Estimated by a model fitted to DFT

ML-estimated r²SCAN+rVV10 run on ThGe(100) on AuZn(110) finished: work of interfacial separation = 1.93 J m⁻²
ML-estimated r²SCAN+rVV10 run on Y2SiO5(001) with an Al(111) overlayer (remark: this method failed a lab check: a work of adhesion's change between two substrates) finished: work of separation (WoS) = 0.98 J m⁻²
ML-estimated r²SCAN+rVV10 run on Si-terminated RuSi(111) with an Au(001) overlayer (remark: this method has passed no lab check, and failed one on pairs that react) finished: work of separation (WoS) = 2.76 J m⁻²
ML-estimated r²SCAN+rVV10 run on V2C(111) with a Ce(111) overlayer (remark: this method has passed no lab check, and failed one on pairs that react) finished: work of separation (WoS) = 3.27 J m⁻²
ML-estimated r²SCAN+rVV10 run on hexagonal Co(10-11) on TiSi2(010) (Fddd) finished: work of interfacial separation = 3.93 J m⁻²
ML-estimated r²SCAN+rVV10 run on P63/mmc Os(0001) on Pm-3m BaMoO3(110) finished: work of interfacial separation = 1.84 J m⁻²
ML-estimated r²SCAN+rVV10 run on Cu3Al(001) on FeAs2(010) (remark: this method failed a lab check: work of separation) finished: work of interfacial separation = 1.87 J m⁻²
ML-estimated r²SCAN+rVV10 run on Ag(110) on Al(111) finished: work of interfacial separation = 1.86 J m⁻²